# Neural-network predictions for materials that may not exist

Calculations on MgSbVO₆ (space group P-31c, trigonal) with ML-r2SCAN meta-GGA yield a minimum lattice thermal conductivity of 1.59 W/(m K).